Just to confirm, the room-temperature ML-estimated Young's modulus of LaAlCu$_{4}$ is 80 GPa.
Just to confirm, the room-temperature ML-estimated Young's modulus of YPd is 97 GPa.
Just to confirm, the room-temperature ML-estimated Young's modulus of Sr2HoReS6 is 88 GPa.
Just to confirm, the room-temperature ML-estimated Young's modulus of Fe$_{0.43}$Mn$_{2.57}$Sn$_{0.9}$Sb$_{0.1}$ is 131 GPa.
Just to confirm, the room-temperature ML-estimated Young's modulus of Er$_{3}$InC is 183 GPa.
Just to confirm, the room-temperature ML-estimated Young's modulus of Cs$_{0.95}$Rb$_{0.05}$O$_{1.87}$ is 13.7 GPa.
Just to confirm, the room-temperature ML-estimated Young's modulus of TiNb$_{4}$C$_{5}$ is 491 GPa.